Neural-network predictions for possibly hypothetical materials.

compound, symmetry, system, method, heat-capacity-weighted anharmonic linewidth (% of frequency)
orthorhombic As₂Fe₂LaO₁₀, No. 43, T/K = 300, ML-r²SCAN+U, 2.9
PrNdY2Te6, P21/m, at 300 K, ML-r²SCAN+rVV10, 1.3